To the reader: each result here is what a machine-learned model estimates the named functional would give, not a calculation or measurement. Some random noise has been added.

Method: estimated r²SCAN; property: work of adhesion (energy per area to part the interface into relaxed surfaces, leaving the impurity where the energy is lower); structure: the Sb(0001)/Ta-terminated Ta2N(10-11) (ε-Fe2N structure) interface after the addition of 5.6 atoms/nm² of S (remark: not checked against measurements); value: about 0.0 J m⁻².
As for Mg_Si-Ni_Si in silicon, the binding energy (positive if they attract) (between neutral defects) with estimated HSE06 comes out at 1.3 eV.
Within the estimated r²SCAN approximation, the energy of segregation (dopant at the optimal interface site minus dopant in the semiconductor) for As on the Si sublattice at the interface of CoSi on Si(110) (remark: an idealized interface) takes the value -0.96 eV.
Estimated HSE06 | the defect in diamond-cubic germanium made by adding the Ni_i defect to the vacancy-dopant cluster Bi2V (remark: all defects neutral) | interstitial-to-cluster binding energy | about 2.0 eV
In estimated HSE06, the E<sub>b</sub> for neutral pair from neutral constituents (positive means attraction) associated with a Bi<sub>As</sub>-H<sub>As</sub> pair in cubic boron arsenide is 0.61 eV.
For the first-neighbour pair formed by O occupying one S site and an extra Cl atom on the monolayer in monolayer WS2, the pair dissociation energy (energy needed to split the neutral pair into isolated neutral defects) at the estimated HSE06 level of theory is 0.44 eV.
System: the complex formed when the B_i defect joins a cluster of one P substituted next to a vacancy in diamond-cubic Ge (Fd-3m); functional: estimated HSE06; interstitial binding energy (relative to the existing neutral cluster and a distant neutral interstitial, positive if bound): 5.17 eV.
